Estimates, from a fitted model

For each compound: ML-estimated forbidden gap [eV]; ML-estimated bulk modulus [GPa]; ML-estimated thermal conductivity λ [W m⁻¹ K⁻¹]; ML-estimated modulus of rigidity [GPa]; ML-estimated Vickers hardness H_V [GPa]
Ba3Bi(PO4)3, 4.01, 63, 1.4, 32.5, 3.84
Al0.02In0.98P, 1.43, 69, 26, 33.8, 4.86
MnNiO2, 3.26, 165, 10, 71, 5.7
Cu0.0005Ag0.0095Bi2Se2S, 0.44, 43.8, 0.9, 21.0, 1.06
As3IO4, 3.03, 21.4, 2.0, 14.8, 1.67
Rb2Ge2Mg3S8, 3.40, 27.3, 1.3, 15.5, 2.40
ScCdBr5, 3.79, 17.9, 0.9, 9.2, 0.86
Be2ZnGe3As6, 1.37, 74, 13, 49.7, 7.8
Ag3TaSe2S2, 2.31, 23.8, 0.74, 11.2, 1.57
Ta2H15N6Br7, 2.89, 14.6, 1.2, 8.4, 1.01
Cu2CdGe0.36Sn0.64S4, 1.56, 71, 2.3, 25.7, 2.80
CaTi6O13, 3.13, 175, 2.6, 75, 9.3
VSb24S41, 1.57, 26.9, 1.1, 15.3, 0.87
CoSiTe2.85Se0.15, 0.51, 35.8, 1.4, 17.7, 2.38
ScCd9As4P3, 0.50, 63, 1.6, 26.9, 2.35
NaNbS2O7, 3.52, 29.7, 2.0, 20.9, 3.54